Estimated by a model fitted to DFT

ML-HSE06 predicts that a complex of N substituting for O and a Be atom at an interstitial site in monoclinic HfO2 [P21/c] (remark: shallow levels aren't counted) has a transition level above valence band (+4/+1) of 1.02 eV.

surrogate HSE06 predicts that a complex of a Zn_Si substitution and a H_i interstitial in 4H-SiC [P63mc] has a pair binding energy for a Fermi level at the valence band's top of 1.18 eV.